crystal & space group & case & functional & mean electron mass [electron masses] \\
\hline
Cu2Ni2MnO6 & C2/m & - & ML-r2SCAN+U & 3 \\
Li2MgH4 & I41/acd & - & ML-r2SCAN & 0.6 \\
InAl₂TiO₆ & P1̄ & - & ML-r2SCAN+U & 2.6 \\
C10H6Ni2N2S2 & P-1 & - & ML-r2SCAN+rVV10 & 5 \\
NaBe₄P₃ & P4/mmm & - & ML-r2SCAN & 0.4 \\
Li₉ScNb₆O₁₅ & C2/m & - & ML-r2SCAN & 2.1 \\
Rb₃BeCl₅ & I4/mcm & - & ML-r2SCAN+rVV10 & 0.4 \\
NdAg₃Te₃ & R3̄ & carriers: electrons & ML-HSE06 with spin-orbit coupling where it matters & 0.4 \\
Sr₄Zr₃Si₂SO₁₆ & P3 & - & ML-r2SCAN+rVV10 & 4 \\
Na₃Ca₃Fe₈O₁₆ & R3m & - & ML-r2SCAN+U & 2.0 \\
Ca₂SiTe₂Se₂ & P2₁/m & - & ML-r2SCAN+rVV10 & 0.5 \\
Sm(OH)₂Br & Pnma & - & ML-r2SCAN & 1.0 \\
HgSc₂Te₄ & Pnma & - & ML-r2SCAN+rVV10, without spin-orbit coupling, over all directions & 0.5 \\
Si₉H₁₄Br₄ & P1̄ & - & ML-r2SCAN+rVV10 & 1.5 \\
(H₃O)Br·5H₂O & Pbcm & - & ML-r2SCAN+rVV10 & 0.5 \\
FeH₂P₂O₇ & C2/c & - & ML-r2SCAN+U & 21 \\
Mg(NO3)2·2H2O & P21/c & - & ML-r2SCAN+rVV10 & 7 \\
SrPbTiSnS₆ & P2₁/m & - & ML-r2SCAN & 1.0 \\
Tl₂Sr₃F₈ & C2/m & - & ML-r2SCAN & 0.8 \\
Ca₅NpN₅ & Cm & - & ML-r2SCAN & 4 \\
Ta₂Al₂HgRh₂O₁₂ & R3m & - & ML-r2SCAN & 1.0 \\
Tl₃LaY₂Se₆ & C2/m & - & ML-r2SCAN+rVV10 & 1.0 \\
BeSiAs₂ & I4̄2d & - & ML-HSE06 with spin-orbit coupling where it matters, over all directions & 0.3 \\
C14H14Br2HgN2O & P-1 & - & ML-r2SCAN+rVV10 & 5 \\